Estimates, from a fitted model

For each compound: ML-estimated highest phonon frequency [cm⁻¹]; ML-estimated coefficient of thermal expansion [10⁻⁶/K]
Yb$_{2}$Ti$_{5}$BiAu$_{3}$O$_{19}$ 802 6.7
Sr$_{3}$Tb$_{4}$Nd$_{6}$Zn$_{3}$O$_{21}$ 649 11.3
Ce0.5La0.5Cl3 259 19.9
CMo 591 4.9
CaIr$_{0.6}$Rh$_{0.4}$O$_{3}$ 677 9.7
HfTl$_{4}$FeSe$_{5}$ 227 17.2
Ni$_{2}$SiS$_{4}$ 533 13.4
Bi$_{2}$FeS$_{4}$ 324 13.0
BaBi$_{2}$F$_{8}$ 462 19.3
YCr3(CoO3)4 740 9.1
RbSmTm$_{4}$S$_{8}$ 349 10.8
Li$_{4}$Mn$_{0.03}$Cu$_{0.97}$TeO$_{6}$ 712 16.7
Al$_{0.1}$Ga$_{1.9}$O$_{3}$ 782 6.6
B$_{1.25}$Lu$_{0.75}$O$_{3}$ 1233 6.2
Na$_{2}$MnSe$_{2}$ 231 23.4
CsAuS$_{5}$ 473 26.5